Machine-learning estimates, not calculations

With ML-r2SCAN+rVV10, we obtain for TeO3(0001)/Y6WO12(10-11) an interfacial work of separation of 2.32 J m-2.
With ML-r2SCAN+rVV10, we obtain for ThGe(100)/TiNiSn(100) (remark: this method failed a lab check: work of separation) an interfacial work of separation of 2.85 J m-2.
Calculations on Pt(100)/PrCd(111) with ML-r2SCAN+rVV10 yield an interfacial work of separation of 4.31 J m-2.
With ML-r2SCAN+rVV10, we obtain for Zn2PN3(100)/AlGaN2(100) [wurtzite (11-20)] an interfacial work of separation of 4.06 J m-2.
Calculations on Pm-3m PdCu3(111) on Fd-3m ZrW2(111) with ML-r2SCAN+rVV10 yield an interfacial work of separation of 4.46 J m-2.
With ML-r2SCAN+rVV10, we obtain for Pd(001) on a C54-structured TiSi2(111) substrate (remark: this method has passed no lab check, and failed one on pairs that react) an interfacial work of separation of 4.32 J m-2.
With ML-r2SCAN+rVV10, we obtain for Os(0001) on a Zr-terminated SrZrO3(101) substrate (remark: this method failed a lab check: a work of adhesion's change between two substrates) an interfacial work of separation of 1.57 J m-2.
Calculations on Fm-3m Ni(100) on R-3m YOF(0001) with ML-r2SCAN+rVV10 (remark: this method failed a lab check: work of separation) yield an interfacial work of separation of 0.61 J m-2.
Calculations on Fe4N(100)/NaAlF4(010) with ML-r2SCAN+rVV10 (remark: this method failed a lab check: work of separation) yield an interfacial work of separation of 0.4 J m-2.
Calculations on V3Ge(100)/ZrN(100) with ML-r2SCAN+rVV10 yield an interfacial work of separation of 3.42 J m-2.
With ML-r2SCAN+rVV10, we obtain for W(110) on a Ti-terminated Ti5Si3(10−11) substrate (remark: this method has passed no lab check, and failed one on pairs that react) an interfacial work of separation of 4.18 J m-2.
Calculations on R-3m Bi(0001) on P43212 Cu2S(100) with ML-r2SCAN+rVV10 (remark: this method failed a lab check: work of separation) yield an interfacial work of separation of 0.44 J m-2.
Calculations on TaP(103)/K2S3(100) with ML-r2SCAN+rVV10 (remark: this method failed a lab check: work of separation) yield an interfacial work of separation of 0.91 J m-2.
Calculations on Re(0001) on La-ended La2SiO5(010) (X1 oxyorthosilicate structure) with ML-r2SCAN+rVV10 (remark: this method failed a lab check: a work of adhesion's change between two substrates) yield an interfacial work of separation of 1.19 J m-2.
With ML-r2SCAN+rVV10, we obtain for Zr9S2(101)/NbGa3(112) an interfacial work of separation of 3.13 J m-2.
With ML-r2SCAN+rVV10, we obtain for C2/c Ta2O5(110) on Cmc21 Si2N2O(110) an interfacial work of separation of 1.97 J m-2.